Co(0001) in contact with ZrSiO4(100) (zircon type) / ML-r2SCAN+rVV10 with HSE06 band edges / electron barrier: 2.13 eV
Be(0001) on TiO2(101) (anatase structure) / ML-r2SCAN+rVV10 with HSE06 band edges / electron barrier: 0.22 eV